Estimated by a model fitted to DFT

{"compound": "m-HfO₂", "system": "(Coᵢ–S_O) defect complex", "method": "ML-predicted DFT-HSE06", "pairing energy for (S_O-Coᵢ)•••••••• formed from S_O•••••• + Coᵢ•• (isolated defects minus complex) [eV]": -2.19}
{"compound": "m-ZrO₂", "system": "(Naᵢ–Ge_Zr) defect complex", "method": "estimated DFT-HSE06", "pairing energy for EF at the CBM (isolated defects minus complex) [eV]": 0.66}
{"compound": "diamond-cubic C", "system": "migration of the Ag interstitial, q = 0", "method": "ML-estimated DFT-r2SCAN", "migration barrier [eV]": 1.92}
{"compound": "α-Ge", "system": "(F_Ge–C_Ge) defect complex", "method": "ML-DFT-HSE06", "remark": "shallow levels aren't counted", "(−/2−) level relative to the valence band maximum [eV]": 0.72}
{"compound": "cuprite Cu₂O", "system": "migration of the I interstitial, q = +1", "method": "ML-predicted DFT-r2SCAN", "migration barrier [eV]": 0.38}
{"compound": "zircon (ZrSiO₄)", "system": "vanadium at an interstitial site paired with B at the Zr position", "method": "estimated DFT-HSE06", "remark": "shallow levels aren't counted", "(+/0) level relative to the valence band maximum [eV]": 3.99}
{"compound": "θ-Al₂O₃", "system": "(Cᵢ–C_O) defect complex", "method": "ML-DFT-HSE06", "remark": "shallow levels aren't counted", "(4+/3+) level relative to the valence band maximum [eV]": 0.98}
{"compound": "rutile GeO₂", "system": "migration of the Sb interstitial, q = -1", "method": "ML-estimated DFT-r2SCAN", "migration barrier [eV]": 1.18}
{"compound": "4H-SiC", "space_group": "P63mc", "system": "P on C's site next to Se on C's site", "method": "ML-estimated DFT-HSE06", "remark": "shallow levels aren't counted", "(2+/+) level relative to the valence band maximum [eV]": 2.17}
{"compound": "bixbyite In2O3", "space_group": "Ia-3", "system": "Be on In's site next to Mo on In's site", "method": "surrogate DFT-HSE06", "pairing energy for Fermi level at the host's own trapped hole's level (isolated defects minus complex) [eV]": -0.29}
{"compound": "zinc-blende GaAs", "system": "(Oᵢ–Nᵢ) defect complex", "method": "ML-predicted DFT-HSE06", "remark": "shallow levels aren't counted", "(0/−) level's depth below the conduction band minimum [eV]": 0.63}
{"compound": "wurtzite BeO", "space_group": "P6₃mc", "system": "(W_Be–Ca_Be) defect complex", "method": "ML-predicted DFT-HSE06", "pairing energy for (Ca_Be-W_Be)••• formed from Ca_Be× + W_Be••• (isolated defects minus complex) [eV]": 0.04}
{"compound": "wurtzite GaN", "system": "(Y_Ga–Nb_Ga) defect complex", "method": "ML-estimated DFT-HSE06", "pairing energy for (Nb_Ga-Y_Ga)• formed from Nb_Ga• + Y_Ga× (isolated defects minus complex) [eV]": 0.23}
{"compound": "wurtzite AlN", "space_group": "P6₃mc", "system": "(Sn_Al–S_N) defect complex", "method": "ML-estimated DFT-HSE06", "pairing energy for (S_N-Sn_Al)•• formed from S_N• + Sn_Al• (isolated defects minus complex) [eV]": -0.8}
{"compound": "beta-Ga₂O₃", "space_group": "C2/m", "system": "(Oᵢ–Li_Ga) defect complex", "method": "estimated DFT-HSE06", "remark": "shallow levels aren't counted", "(2+/+) level relative to the valence band maximum [eV]": 0.85}
{"compound": "zinc-blende InP", "system": "(Zn_In–Ta_In) defect complex", "method": "ML-DFT-HSE06", "remark": "shallow levels aren't counted", "(+/0) level relative to the valence band maximum [eV]": 1.26}
{"compound": "c-Si", "system": "(Fᵢ–Br_Si) defect complex", "method": "ML-estimated DFT-HSE06", "remark": "shallow levels aren't counted", "(2+/+) level relative to the valence band maximum [eV]": 0.85}
{"compound": "cubic BAs", "system": "(Hᵢ–Sr_B) defect complex", "method": "ML-predicted DFT-HSE06", "remark": "shallow levels aren't counted", "(0/−) level relative to the valence band maximum [eV]": 1.63}
{"compound": "B4 ZnO", "system": "(Oᵢ–Cu_Zn) defect complex", "method": "estimated DFT-HSE06", "pairing energy for EF at the CBM (isolated defects minus complex) [eV]": 0.49}
{"compound": "alpha-quartz SiO₂", "system": "(Liᵢ–Fᵢ) defect complex", "method": "surrogate DFT-HSE06", "remark": "shallow levels aren't counted", "(+/0) level relative to the valence band maximum [eV]": 0.77}
{"compound": "hafnium zirconium oxide (HfZrO₄)", "space_group": "Pc", "system": "(Ti_Hf–Se_O) defect complex, alloy with ordered site occupancy", "method": "ML-estimated DFT-HSE06", "remark": "shallow levels aren't counted", "(−/2−) level's depth below the conduction band minimum [eV]": 0.59}
{"compound": "zinc-blende ZnSe", "space_group": "F-43m", "system": "Sn on Zn's site next to interstitial Na", "method": "ML-predicted DFT-HSE06", "pairing energy for EF at midgap (isolated defects minus complex) [eV]": -0.54}
{"compound": "CaF2", "space_group": "Fm-3m", "system": "Zr migration by the interstitial mechanism, fluorite-type, charge +2", "method": "ML-estimated DFT-r2SCAN", "migration barrier [eV]": 2.43}
{"compound": "BN", "space_group": "F4̄3m", "system": "(Hᵢ–Ge_B) defect complex", "method": "estimated DFT-HSE06", "pairing energy for (Ge_B-Hᵢ)× formed from Ge_B• + Hᵢ′ (isolated defects minus complex) [eV]": 1.75}